* GaSb0.875As0.125/GaSb heterostructure (substrate: InP(001)): ML-HSE06 + SOC (remark: this method failed a lab check) valence band offset of GaAs0.125Sb0.875 with respect to GaSb -0.10 eV
* Ga0.375In0.625Sb/InAs0.3125P0.4375Sb0.25 heterostructure (substrate: Al0.9375Ga0.0625Sb(001)): ML-HSE06 + SOC (remark: this method failed a lab check) valence band offset of In0.625Ga0.375Sb with respect to InAs0.3125P0.4375Sb0.25 0.62 eV
* Ga0.75In0.25P/Ga0.25Al0.75P heterostructure (substrate: GaAs0.875P0.125(001)): ML-HSE06 + SOC (remark: this method failed a lab check) valence band offset of In0.25Ga0.75P with respect to Al0.75Ga0.25P 0.35 eV
* InSb0.5625P0.4375/AlSb heterostructure (substrate: GaSb(110)): ML-HSE06 + SOC (remark: this method failed a lab check) valence band offset of InP0.4375Sb0.5625 with respect to AlSb 0.19 eV
* Sn0.03125Ge0.96875/Ge0.15625Si0.84375 heterostructure (substrate: Si0.75Ge0.25(001)): ML-HSE06 + SOC (remark: this method failed a lab check) valence band offset of Ge0.96875Sn0.03125 with respect to Si0.84375Ge0.15625 0.92 eV
* In0.125Ga0.875As0.4375P0.5625/In0.6875Ga0.3125As0.4375Sb0.5625 on ZnSe(001): ML-HSE06 + SOC (remark: this method failed a lab check) valence band offset of In0.125Ga0.875As0.4375P0.5625 with respect to In0.6875Ga0.3125As0.4375Sb0.5625 -1.14 eV
* Cd0.375Zn0.625S/In0.0625Al0.1875Ga0.75As0.375P0.625 heterostructure (substrate: Ge(110)): ML-HSE06 + SOC (remark: this method failed a lab check) valence band offset of Zn0.625Cd0.375S with respect to In0.0625Al0.1875Ga0.75As0.375P0.625 -1.23 eV
* Al0.25In0.75P/In0.0625Al0.6875Ga0.25Sb heterostructure (substrate: AlP0.3125Sb0.6875(001)): ML-HSE06 + SOC (remark: this method failed a lab check) valence band offset of In0.75Al0.25P with respect to In0.0625Al0.6875Ga0.25Sb -0.97 eV
* In0.625Ga0.375As/In0.4375Al0.3125Ga0.25As on GaAs(001): ML-HSE06 + SOC (remark: this method failed a lab check) valence band offset of In0.625Ga0.375As with respect to In0.4375Al0.3125Ga0.25As 0.24 eV
* Ga0.8125In0.1875N/Ga0.125Al0.875N heterostructure (substrate: Al0.0625Ga0.9375N(0001)): ML-HSE06 + SOC (remark: this method failed a lab check) valence band offset of In0.1875Ga0.8125N with respect to Al0.875Ga0.125N 0.75 eV
* AlAs/AlSb0.25As0.75 heterostructure (substrate: ZnTe(001)): ML-HSE06 + SOC (remark: this method failed a lab check) valence band offset of AlAs with respect to AlAs0.75Sb0.25 -0.20 eV
* In0.6875Ga0.3125As0.6875Sb0.3125/In0.375Al0.625As0.6875Sb0.3125 heterostructure (substrate: InAs(001)): ML-HSE06 + SOC (remark: this method failed a lab check) valence band offset of In0.6875Ga0.3125As0.6875Sb0.3125 with respect to In0.375Al0.625As0.6875Sb0.3125 0.21 eV
* MgSe0.6875S0.3125/In0.8125Al0.0625Ga0.125As heterostructure (substrate: InAs(001)): ML-HSE06 + SOC (remark: this method failed a lab check) valence band offset of MgS0.3125Se0.6875 with respect to In0.8125Al0.0625Ga0.125As -1.72 eV
* GaAs0.875P0.125/Al0.5625Ga0.4375As0.6875P0.3125 on Si0.125Ge0.875(110): ML-HSE06 + SOC (remark: this method failed a lab check) valence band offset of GaAs0.875P0.125 with respect to Al0.5625Ga0.4375As0.6875P0.3125 0.40 eV
* InP/ZnTe0.625Se0.375 heterostructure (substrate: In0.25Al0.75As(001)): ML-HSE06 + SOC (remark: this method failed a lab check) valence band offset of InP with respect to ZnSe0.375Te0.625 -0.28 eV
* In0.375Al0.625As0.6875Sb0.3125/In0.1875Ga0.8125As0.5Sb0.5 heterostructure (substrate: Cd0.25Mg0.75Se(110)): ML-HSE06 + SOC (remark: this method failed a lab check) valence band offset of In0.375Al0.625As0.6875Sb0.3125 with respect to In0.1875Ga0.8125As0.5Sb0.5 -0.38 eV